Machine-learning estimates, not calculations

- monoclinic HfO2, complex of Fe at a Hf site and the Hf vacancy: ML-HSE06 (remark: shallow levels aren't counted) depth of the -4/-5 level below the CBM 3.24 eV
- rutile SnO2, Y on the Sn sublattice with the Si_Sn substitutional defect as its nearest neighbour: ML-HSE06 (remark: shallow levels aren't counted) location of ε(+2/+1) above the valence band edge 0.06 eV
- rutile GeO2, nearest-neighbor pair of an extra, interstitial Be atom and a Nb atom occupying a Ge site: ML-estimated HSE06 Fermi-level-dependent binding energy at mid-gap -0.64 eV
- alpha-Al2O3 (R-3c), Hf on Al's site next to Mo on Al's site: surrogate HSE06 binding energy (positive if they attract) (Hf_Al(+1) + Mo_Al(+3) → Hf_Al–Mo_Al(+4)) -1.26 eV
- HfZrO4 (Pc), substitutional Al on the Hf site and one Sc atom in place of a host Zr atom side by side, an ordered alloy: estimated HSE06 (remark: shallow levels aren't counted) ε(+1/0) referenced to the valence band edge 0.53 eV
- cubic GaAs, Na on Ga's site next to a vacancy of Ga: ML-estimated HSE06 pair binding energy at total charge -3 0.15 eV
- AlN, Hf substituting for Al neighboring a vanadium interstitial defect: surrogate hybrid DFT (HSE06) (remark: shallow levels aren't counted) trap level Et − Ev (−1/0) 5.16 eV
- SiC (P63mc), iron migration by the interstitial mechanism, 4H, charge +1: surrogate r2SCAN migration barrier 2.35 eV
- 2H-WSe2 (P63/mmc), single As atom replacing W with a vacancy left by a missing W atom as its nearest neighbour: estimated HSE06 (remark: shallow levels aren't counted) depth of the -1/-2 level below the CBM 0.55 eV
- cuprite Cu2O, Zr_Cu-Na_i pair: estimated HSE06 binding energy for Zr_Cu(-1) + Na_i(+1) → Zr_Cu–Na_i(0) 0.75 eV
- SiGe, ordered as zinc blende (the real alloy is random), Si_i defect with an empty Ge lattice site as its nearest neighbour: ML-predicted HSE06 (remark: shallow levels aren't counted) thermodynamic -1/-2 level above the valence band 1.04 eV
- wurtzite BeO, Fe at a site normally held by Be in the first coordination shell of P occupying one O site: estimated HSE06 (remark: shallow levels aren't counted) 0/-1 level, VBM-referenced 4.85 eV